Surrogate-model predictions

We ran surrogate r2SCAN+rVV10 on cubic BeS (111)B on top of hexagonal Al5C3N (0001) and found that its work of interfacial separation is 1.58 J/m^2.
When cubic TaC (100) on top of hexagonal LaCu2 (10-11) is calculated with surrogate r2SCAN+rVV10, the work of interfacial separation is 2.1 J/m^2.
When hexagonal Tm (0001) on top of TaN (10-11) (P-62m) is calculated with surrogate r2SCAN+rVV10, the work of interfacial separation is 3.8 J/m^2.
We ran surrogate r2SCAN+rVV10 on tetragonal FeNi (100) on top of cubic MgTe2 (110) (remark: this method failed a lab check: work of separation) and found that its work of interfacial separation is 1.9 J/m^2.
We ran surrogate r2SCAN+rVV10 on MAX-phase V2GaC (0001) on top of hexagonal Ho (10-10) and found that its work of interfacial separation is 3.39 J/m^2.
We ran surrogate r2SCAN+rVV10 on pyrite-type PdSb2 (100) on top of bcc V (100) and found that its work of interfacial separation is 2.93 J/m^2.
When cubic LaH2 (111) on top of cubic BaSnO3 (100) is calculated with surrogate r2SCAN+rVV10 (remark: this method failed a lab check: work of separation), the work of interfacial separation is 2.69 J/m^2.
We ran surrogate r2SCAN+rVV10 on R32 Ni3Se2(01-12) on Fddd Sc2S3(001) (remark: this method failed a lab check: work of separation) and found that its work of interfacial separation is 0.39 J/m^2.
When cubic LaMg2 (111) on top of rhombohedral Y2C (0001) is calculated with surrogate r2SCAN+rVV10, the work of interfacial separation is 1.87 J/m^2.
We ran surrogate r2SCAN+rVV10 on a Re (0001)/Ti-terminated Ti3AlC2 (0001) (312 MAX type) stack (remark: this method has passed no lab check, and failed one on pairs that react) and found that its work of separation (WoS) is 5.17 J/m^2.
When trigonal HfS2 (0001) on top of rhombohedral Te4O9 (0001) is calculated with surrogate r2SCAN+rVV10, the work of interfacial separation is 0.28 J/m^2.
We ran surrogate r2SCAN+rVV10 on Pnnm Pd2B(101) on Pnma K2SO4(100) (remark: this method failed a lab check: work of separation) and found that its work of interfacial separation is 0.44 J/m^2.
We ran surrogate r2SCAN+rVV10 on Pm-3m SmRh(110) on P3121 AlAsO4(10-12) (remark: this method failed a lab check: work of separation) and found that its work of interfacial separation is 2.89 J/m^2.
We ran surrogate r2SCAN+rVV10 on rhombohedral RbDyS2 (10-11) on top of trigonal CaZn2As2 (10-11) and found that its work of interfacial separation is 0.63 J/m^2.
We ran surrogate r2SCAN+rVV10 on kagome CoSn (0001) on top of cubic LaRh2 (111) and found that its work of interfacial separation is 3.35 J/m^2.
We ran surrogate r2SCAN+rVV10 on Fd-3m NdMg2(110) on Pnma Ca2GeO4(100) (remark: this method failed a lab check: work of separation) and found that its work of interfacial separation is 1.24 J/m^2.
When P-6m2 TaN(10-10) on Pnma ZrPtGe(001) is calculated with surrogate r2SCAN+rVV10, the work of interfacial separation is 1.75 J/m^2.
We ran surrogate r2SCAN+rVV10 on rhombohedral Sb (0001) on top of cubic AlP (110) (remark: this method failed a lab check: work of separation) and found that its work of interfacial separation is 0.4 J/m^2.
We ran surrogate r2SCAN+rVV10 on R-3m KLaO2(10-14) on Pna21 ZnGeN2(010) and found that its work of interfacial separation is 1.61 J/m^2.
We ran surrogate r2SCAN+rVV10 on monoclinic NbTe2 (10-1) on top of orthorhombic Nb3B4 (001) and found that its work of interfacial separation is 1.94 J/m^2.
When cubic LaS (100) on top of cubic BP (100) is calculated with surrogate r2SCAN+rVV10 (remark: this method failed a lab check: work of separation), the work of interfacial separation is 1.67 J/m^2.
We ran surrogate r2SCAN+rVV10 on orthorhombic YGe3 (010) on top of monoclinic CoGe (001) and found that its work of interfacial separation is 3.22 J/m^2.
We ran surrogate r2SCAN+rVV10 on L12 HfIr3 (111) on top of cubic AcH2 (111) and found that its work of interfacial separation is 2.75 J/m^2.
We ran surrogate r2SCAN+rVV10 on cubic CaF2 (110) on top of cubic C (100) and found that its work of interfacial separation is 0.61 J/m^2.